Within ML-r2SCAN+U, Ba2FeSO6 in P-1 is found to have a m_e* (DOS) of 6.0 m_e.